* CdS/InGaP (In content 81.25%) heterojunction, coherently strained to (001)-oriented InP: ML-HSE06 + spin-orbit coupling (remark: this method failed a lab check) conduction band step from CdS to In0.8125Ga0.1875P 0.23 eV
* Ga0.3Ge0.15Te0.38Se0.17 glass: ML-r2SCAN+rVV10 (remark: a learned potential made the glass) Young's modulus E 31.5 GPa